ML estimates for known or invented materials (not first-principles results).

According to ML-r²SCAN, Ba2LiO3 [C2/m] has a hole effective mass m_h* of 2.69 m_0.